{"formula": "LaMgScIn6", "sg": "P63/mmc", "xc": "ML-r²SCAN", "heat of formation [eV/atom]": -0.40}
{"formula": "LiCa3Sn3", "sg": "C2/m", "case": "(021)-oriented surface", "xc": "ML-r²SCAN", "workfunction [eV]": 3.05}
{"formula": "GeO", "sg": "Cmcm", "xc": "ML-r2SCAN+rVV10", "hole effective mass [m_0]": 0.51}
{"formula": "Nb3In4Sn3Se14", "sg": "P2/m", "xc": "ML-r2SCAN+rVV10", "remark": "without LO-TO splitting", "top zone-centre optical mode [cm-1]": 254}
{"formula": "Zr4Ti8Ge2BiSb5P4", "sg": "P-3m1", "xc": "ML-r²SCAN", "bare plasma frequency ωpl [eV]": 2.19}
{"formula": "BaSrLaSc2AlO8", "sg": "Pc", "xc": "ML-HSE06", "predicted band gap Eg [eV]": 5.48}
{"formula": "ZnGaAsS", "sg": "R3m", "case": "Au_Zn center", "xc": "ML-DD-RSH-CAM", "remark": "further charges may be stable", "ε(0/-) − Ev [eV]": 0.53}
{"formula": "KTlGa2Te2S9", "sg": "Pnma", "xc": "ML-r2SCAN and r2SCAN+rVV10", "ε(0)": 17.0}
{"formula": "ZnSe/AlP0.125As0.875 interface, coherently strained to (110)-oriented GaAs", "xc": "ML-HSE06 with spin–orbit coupling", "remark": "this method failed a lab check", "Ev(ZnSe) - Ev(AlAs0.875P0.125) [eV]": -0.47}
{"formula": "SrCaYBiS6", "sg": "C2", "xc": "ML-r²SCAN", "incompressibility [GPa]": 45.7}
{"formula": "tetragonal TiAl (101)/rhombohedral ZnPtF6 (01-12) junction", "xc": "ML-r2SCAN+rVV10", "remark": "this method failed a lab check", "work of separation per unit area [J m-2]": 4.73}
{"formula": "melt-quenched amorphous Nb23.3Ta4Ti1.4O71.2", "xc": "ML-r2SCAN+rVV10", "remark": "a learned potential made the glass", "mass density (ρ) [g/cm³]": 4.56}